Estimates, from a fitted model

# ML-estimated band gap [eV]; ML-estimated formation enthalpy [eV/atom]; ML-estimated thermal conductivity κ [W/mK]; ML-estimated rigidity modulus [GPa]; ML-estimated volume per atom [Å³/atom]
Na<sub>2</sub>K<sub>3</sub>SiAs<sub>3</sub>: 1.44 -0.59 1.01 12.4 27.9
CuF0.38Br1.62: 1.78 -0.67 1.68 8.7 23.2
Ga<sub>0.96</sub>Al<sub>0.04</sub>P: 2.27 -0.53 38.6 54 20.3
ZnS<sub>0.55</sub>Se<sub>0.45</sub> (F-43m, cubic): 3.04 -0.96 9.3 31.2 21.0
Ce<sub>3</sub>Li<sub>3</sub>S<sub>10</sub>: 1.93 -1.71 1.71 24.0 21.4
Ca<sub>0.9</sub>Ba<sub>0.1</sub>Be<sub>2</sub>P<sub>2</sub>: 1.49 -0.83 6.5 55 16.38
VBaS<sub>2</sub> (P4/nmm, tetragonal): 1.17 -1.74 2.13 32.4 23.2
Na0.75Li0.25F: 11.20 -3.03 8.3 32.2 11.44
SnAlLuO<sub>5</sub>: 4.79 -3.02 4.04 77 11.96
Na2Hg3(SiSe4)2: 2.27 -0.60 0.489 11.5 26.5
Ba<sub>3</sub>P<sub>2</sub>Se<sub>4</sub>O<sub>16</sub>: 5.00 -2.15 1.45 22.2 15.55
InSc<sub>3</sub>S<sub>6</sub>: 1.96 -1.81 2.46 33.0 21.4
Mg<sub>2</sub>BaAs<sub>2</sub> (I4/mmm, tetragonal): 1.53 -1.08 4.58 35.7 26.8
PH<sub>9</sub>Pt<sub>0.76</sub>Pd<sub>0.24</sub>C<sub>3</sub>Cl<sub>2</sub>: 2.97 -0.24 1.90 5.3 12.13
TbNaSe<sub>2</sub>: 2.96 -1.92 2.53 25.8 25.8
Bi<sub>2.96</sub>Sb<sub>0.04</sub>BWO<sub>9</sub>: 2.99 -1.84 1.21 36.0 13.61